Estimated by a model fitted to DFT

compound & functional & remark & result \\
\hline
hexagonal Hf5Al3N(0001)/zinc-blende BeTe(111)A junction & ML-r²SCAN+rVV10 & this method failed a lab check: work of separation & separation work 2.45 J/m^2 \\
orthorhombic NiGe(001)/cubic TaN(100) junction & ML-r²SCAN+rVV10 & - & separation work 1.91 J/m^2 \\
orthorhombic LaGaO3(110)/cubic Rb2Se(111) junction & ML-r²SCAN+rVV10 & - & separation work 0.78 J/m^2 \\
hexagonal PtSb(10-10)/tetragonal ZnSiAs2(101) junction & ML-r²SCAN+rVV10 & this method failed a lab check: work of separation & separation work 0.86 J/m^2 \\
tetragonal AgGaS2(110)/chalcopyrite MgGeP2(110) junction & ML-r²SCAN+rVV10 & - & separation work 1.43 J/m^2 \\
cubic LuMg(100)/trigonal Si3N4(10-10) junction & ML-r²SCAN+rVV10 & this method failed a lab check: work of separation & separation work 3.34 J/m^2 \\
hexagonal Nb4AlC3(0001)/orthorhombic IrSi(101) junction & ML-r²SCAN+rVV10 & - & separation work 4.48 J/m^2 \\
I41/amd Zr9S2(001) on Im-3m Mo(100) & ML-r²SCAN+rVV10 & - & separation work 5.04 J/m^2 \\
I4/mmm Y2BiO2(103) on P-4m2 AlGaAs2(100) [zincblende (110)] & ML-r²SCAN+rVV10 & this method failed a lab check: work of separation & separation work 0.94 J/m^2 \\
cubic RuSi(100)/hexagonal BaNiO3(11-20) junction & ML-r²SCAN+rVV10 & - & separation work 1.84 J/m^2 \\
orthorhombic W2C(010)/cubic YMg(111) junction & ML-r²SCAN+rVV10 & - & separation work 3.94 J/m^2 \\
α-Ti2Se(100)/tetragonal NbP(103) junction & ML-r²SCAN+rVV10 & - & separation work 3.63 J/m^2 \\
cubic ScPt3(100)/hexagonal ZrB2(11-20) junction & ML-r²SCAN+rVV10 & - & separation work 4.4 J/m^2 \\
antifluorite Na2Te(111)/rhombohedral KErS2(10-14) junction & ML-r²SCAN+rVV10 & - & separation work 0.41 J/m^2 \\
cubic YMg(100)/hexagonal Ru(10-11) junction & ML-r²SCAN+rVV10 & - & separation work 3.61 J/m^2 \\
Li(110) on top of V-terminated A15-structured V3Si(001) & ML-r²SCAN+rVV10 & this method has passed no lab check, and failed one on pairs that react & ideal work of separation (W_sep) 1.97 J/m^2 \\
cubic LuPd(100)/orthorhombic K2Se3(010) junction & ML-r²SCAN+rVV10 & this method failed a lab check: work of separation & separation work 3.25 J/m^2 \\
In(101) on top of anti-anatase-structured Mo2N(101) & ML-r²SCAN+rVV10 & this method has passed no lab check, and failed one on pairs that react & ideal work of separation (W_sep) 2.19 J/m^2 \\
tetragonal Zr5Te4(100)/hexagonal Zn(0001) junction & ML-r²SCAN+rVV10 & - & separation work 0.52 J/m^2 \\
P-6m2 MoP(0001) on Pnma Co2Si(101) & ML-r²SCAN+rVV10 & - & separation work 5.38 J/m^2 \\
La(111) on HfN(001) (rock salt structure) & ML-r²SCAN+rVV10 & this method has passed no lab check, and failed one on pairs that react & ideal work of separation (W_sep) 2.28 J/m^2 \\
B27-TiB(101)/tetragonal Nb3B2(110) junction & ML-r²SCAN+rVV10 & - & separation work 4.39 J/m^2 \\
cubic DyH2(110)/α-Li3N(10-10) junction & ML-r²SCAN+rVV10 & this method failed a lab check: work of separation & separation work 1.14 J/m^2 \\
Pm-3n V3Si(100) on Pnma HfSi(210) & ML-r²SCAN+rVV10 & - & separation work 3.27 J/m^2 \\
Cmcm CsCuO(100) on F-43m BAs(110) & ML-r²SCAN+rVV10 & - & separation work 0.54 J/m^2 \\
tetragonal Hf3Ge2(110)/orthorhombic Sr3GeO(100) junction & ML-r²SCAN+rVV10 & this method failed a lab check: work of separation & separation work 1.63 J/m^2 \\
Pnma IrGe(001) on P63/mmc AuSn(10-10) & ML-r²SCAN+rVV10 & - & separation work 2.22 J/m^2 \\
RuAl(110) on top of TaN(110) (rock salt type) & ML-r²SCAN+rVV10 & this method has passed no lab check, and failed one on pairs that react & ideal work of separation (W_sep) 4.24 J/m^2 \\
Li(110) on top of TiO2(001) (anatase type) & ML-r²SCAN+rVV10 & this method failed a lab check: a work of adhesion's change between two substrates & ideal work of separation (W_sep) 2.16 J/m^2 \\
cubic LaZn(110)/rhombohedral Bi(01-12) junction & ML-r²SCAN+rVV10 & - & separation work 1.6 J/m^2 \\
monoclinic TaSb2(20-1)/rhombohedral NaScO2(10-14) junction & ML-r²SCAN+rVV10 & this method failed a lab check: work of separation & separation work 0.41 J/m^2 \\
tetragonal Hf3Si2(100)/CsCl-type LiTl(111) junction & ML-r²SCAN+rVV10 & - & separation work 1.96 J/m^2 \\